Output of a DFT surrogate (not calculations)

Calculations on the (1 2 1) facet of Ni4MoP (space group Pm) with an ML model of the study of adsorption in HSE06 (starting from r²SCAN's structures) yield a hybrid-DFT (HSE06) adsorption energy for *H of -0.99 eV.
With an ML model of a dielectric-dependent hybrid + SOC, we obtain for a SrHfO3/SrxPb1−xSnO3 (x = 0.5) heterostructure, (001) orientation, at the in-plane lattice constant of K0.5Ag0.5Ta0.75Sb0.25O3 (remark: this method failed a lab check) a conduction band discontinuity ΔE_c (positive if higher in Sr0.5Pb0.5SnO3) of -2.06 eV.
With an ML model of a dielectric-dependent hybrid + SOC, we obtain for β-Al0.5In0.5GaO3/β-In0.25Y1.75O3 on β-Al0.5Ga1.5O3(−201) (remark: this method failed a lab check) a conduction band discontinuity ΔE_c (positive if higher in β-In0.25Y1.75O3) of 1.53 eV.
With ML-r²SCAN+U+rVV10, we obtain for CaCdSiO4 (space group Pnma) an incompressibility of 117 GPa.
Calculations on ThHSI (space group R3m) with ML-r²SCAN+rVV10 yield a predicted E_gap of 3.10 eV.
With ML-r²SCAN, we obtain for amorphous In62K16Sn12Zn10 oxide (remark: a learned potential made the glass) an ε(0) of 14.2.
With ML-r²SCAN+D4, we obtain for C10N2SeF6 (space group P21) a heat of formation of -0.46 eV atom⁻¹.
With ML-r²SCAN, we obtain for the Vac_Nb^{×} defect in NbSi (space group P213) (Nb-rich) an E_f of 3.44 eV.
Calculations on MoSc2Ba3O9 (space group P63/mmc) (at 300 K) with ML-r²SCAN+U yield a phonon thermal conductivity of the isotopically pure crystal of 3.4 W m⁻¹ K⁻¹.
With ML-r²SCAN+rVV10 with HSE06 band edges, we obtain for a film of hexagonal PdTe(10-10) on cubic HfO2(110) (remark: this method failed a lab check) an n-type barrier height of 3.15 eV.
With ML-r²SCAN, we obtain for a-Sn0.44Zn0.38In0.18O1.53 (remark: a learned potential made the glass) an ε(0) of 14.9.
With ML-r²SCAN with HSE06 band edges, we obtain for the Li_Sr defect in SrBa2O3 (space group Immm) (remark: further charges may be stable) a (−/0) level relative to the valence band maximum of 0.52 eV.
Calculations on Ag2Y3Ge4 (space group C2/m) with ML-r²SCAN yield a heat of formation of -0.66 eV atom⁻¹.
Calculations on a-Zr0.61La0.31Ti0.08O1.845 with ML-r²SCAN+rVV10 (remark: a learned potential made the glass) yield an E of 114 GPa.
With ML-r²SCAN+rVV10, we obtain for Sc4As3S (space group Cmmm) a predicted E_gap of 0.00 eV.
With ML-r²SCAN, we obtain for InZn3Sr (space group I4mm) a plasma frequency ω_p of 5.96 eV.
With an ML model of a dielectric-dependent hybrid + SOC, we obtain for β-In0.25Ga1.75O3/β-Al1.5Ga0.5O3 on β-Ga2O3(−201) (remark: this method failed a lab check) a valence band discontinuity ΔE_v (positive if higher in β-In0.25Ga1.75O3) of 0.50 eV.
With ML-r²SCAN+rVV10, we obtain for C6H12Ta6O10Hg (space group P-1) an electron effective mass m* of 2.9 m0.
With ML-r²SCAN, we obtain for RuNiZn4TiZr4 (space group Pmmm) a plasma frequency ω_p of 2.60 eV.
Calculations on Pb(111) on Mo2N(001) (anti-anatase structure) with ML-r²SCAN+rVV10 (remark: this method failed a lab check) yield a reversible work per unit area to separate the interface into two free surfaces of 1.74 J m⁻².
With ML-r²SCAN+rVV10, we obtain for AgIn2AsTe2 (space group Cc) (temperature: 300) a direction-averaged phonon thermal conductivity of the isotopically pure crystal at room temperature from the Boltzmann transport equation with r2SCAN of 1.84 W m⁻¹ K⁻¹.
Calculations on a-Ti0.57Ta0.43O2.215 with ML-r²SCAN with HSE06's shift (remark: a learned potential made the glass; this method failed a lab check) yield a predicted optical band gap (Tauc) of 4.19 eV.
Calculations on C10H8GaCl3N2 (space group P1) with ML-r²SCAN+rVV10 yield a modulus of elasticity in shear of 5.1 GPa.
With ML-r²SCAN+rVV10, we obtain for a TiSi2(111) (Fddd)/monoclinic Ni3Sn4(001) junction (remark: this method failed a lab check) a work per unit area to separate the interface into two free surfaces of 2.14 J m⁻².